Within ML-r2SCAN, a FrSbB₂O₆(100) slab (Pmn2₁) (from the bulk band edges) is found to have an E_vac − E_VBM of 7.17 eV.
SrCuSn (P63/mmc) was studied in ML-r2SCAN, where its estimated E_gap equals 0.00 eV.
a film of crystalline IrW on amorphous ZrO₂ was studied in ML-r2SCAN (remark: a learned potential made the glass; this method failed a lab check), where its eWF equals 4.37 eV.
amorphous Te₄₅Sb₂₉Ge₂₆ was studied in ML-r²SCAN+rVV10 (remark: a learned potential made the glass), where its mass per unit volume equals 5.74 g cm⁻³.
Within ML-r²SCAN+rVV10, amorphous As36Ge21Te43 (remark: a learned potential made the glass) is found to have a formation energy E_f of 0.09 eV per atom.
Within ML-r²SCAN+rVV10, a neutral W vacancy in Sc2W5O2 (I4/mmm) (W-rich) is found to have a defect formation enthalpy ΔH_f of 2.33 eV.
Within ML-r2SCAN, a Li₂Ni₂Ag₄As(310) slab (I422) is found to have a vacuum work function of 3.96 eV.
amorphous Co54Hf35La11 oxide was studied in ML-r²SCAN with HSE06's shift (remark: a learned potential made the glass; this method failed a lab check), where its estimated optical band gap (Tauc) equals 4.15 eV.
a film of cubic RuAl(100) on hexagonal AlN(0001)A was studied in ML-r²SCAN+rVV10 (remark: this method failed a lab check), where its work per unit area to separate the interface into two free surfaces equals 4.53 J m-2.
Within ML-HSE06, Si₈Mg₅ (C2/m) is found to have an estimated E_gap of 0.35 eV.
Within ML-r²SCAN+rVV10, Si2Ag12TeSe3 (P4/mbm) is found to have an E_f of -0.01 eV per atom.
Within ML-r²SCAN+rVV10 with HSE06 band edges, P63/mmc Ru(10-10) on F-43m ZnS(110) (remark: this method failed a lab check) is found to have an electron barrier height of 1.15 eV.
Within ML-r2SCAN, a Mg₂OBr₂(102̄) slab (P2₁/c) is found to have an E_vac − E_VBM of 6.64 eV.
a BaCuF₄(110) slab (Cmc2₁) was studied in ML-r²SCAN+U, where its E_surf equals 0.54 J m-2.
Within ML-r²SCAN+rVV10, a film of cubic BaNbO₃(100) on orthorhombic Cr₃C₂(001) (remark: this method failed a lab check) is found to have a work per unit area to separate the interface into two free surfaces of 2.94 J m-2.
Within ML-r²SCAN+rVV10 with HSE06 band edges, rhombohedral PdCoO₂(011̄2)/cubic CrN(100) (remark: this method failed a lab check) is found to have an electron barrier height of 0.58 eV.